These calculated values have been blurred a little, so none is exact.

In this work, the maximum saddle-point energy of jumps in which the solute moves for diffusion of iridium-site magnesium via iridium vacancies in iridium (Fm-3m, fcc) at the approximate r²SCAN level is 0.4 eV.
Using approximate r2SCAN+rVV10, we find that the work of separation for a cubic Si (100)/TiO2 (112) [I4_1/amd] junction is 2.1 J m⁻².
The entry for the trigonal BaMg2Sb2 (0001)/trigonal SiO2 (01-11) interface records the approximate r2SCAN+rVV10 with HSE06 band edges CBO (BaMg2Sb2 − SiO2) as about -2.09 eV.
The pairing energy (> 0 is attractive) for neutral defects obtained with approximate HSE06 for the V_Ga-Ge_Ga complex in wurtzite gallium mononitride (P6_3mc) is about 2.54 eV.
We report the approximate r²SCAN work per unit area to separate the interface without relaxation for amorphous Al2O3 with a largely disordered Mg3Mo overlayer (remark: a learned potential made the glass) as about 2.3 J m⁻².
When the V_Si-V_O complex in sinoite (disilicon dinitride oxide) (remark: the host may rearrange around v_O–v_Si(+2); a lower state of v_O–v_Si(+2) may be missing) is treated with approximate r²SCAN, the metastable (2+/+) level relative to the valence band maximum is about 1.01 eV.
The entry for the Sn_Hf-Ca_Hf complex in baddeleyite-type hafnium(IV) oxide (remark: the host may rearrange around Ca_Hf–Sn_Hf(0); the host may rearrange around Ca_Hf(0)) records the approximate HSE06 pairing energy (> 0 is attractive) for neutral defects as about 0.6 eV.
Approximate r2SCAN+rVV10 with HSE06 band edges puts the VBO (HfSeS − Mo0.25W0.75S2) for the 2D heterostructure W0.75Mo0.25S2/HfSeS (remark: this method failed a lab check: barrier for holes) at -0.3 eV.
Approximate r²SCAN 3D migration barrier for He migration by the interstitial mechanism in NiSi2 (Fm-3m, fluorite-type): 3.45 eV.
In approximate HSE06, the (0/2-) level's depth below the conduction band minimum associated with the Y_Zr-La_Zr complex in monoclinic zirconium(IV) oxide (P2_1/c) is 3.85 eV.
Property: E(impurity at interface) − E(impurity in bulk Si); system: the Cu interstitial at the interface between Ge and the Si(110) substrate (1.59 × 10¹⁴ atoms per square centimeter) (remark: another sort of site lies lower); approximate r²SCAN value: 0.1 eV.
The predicted work of separation for a cubic Mo3Ge (100)/anti-Ruddlesden-Popper Ca4P2O (001) junction (remark: this method failed a lab check: work of separation), using approximate r2SCAN+rVV10, is about 2.1 J m⁻².
Q: What is the approximate r²SCAN Q (diffusion) for diffusion of molybdenum-site chromium via molybdenum vacancies in molybdenum (Im-3m, bcc)? A: 4.36 eV.
